ML estimates for real and hypothetical materials:

ZnHgLa2 (space group #225) / ML-DFT-r2SCAN / plasma energy 3.70 eV
La2Cu2GeSi (space group P-6m2) / ML-DFT-r2SCAN / plasma energy 2.18 eV
PtCo6Ga3Y5 (space group #36) / ML-DFT-r2SCAN / plasma energy 1.83 eV
NiIn7Hf14Sr7Ge4 (space group #156) / ML-DFT-r2SCAN / plasma energy ħω_p (r2SCAN) 1.72 eV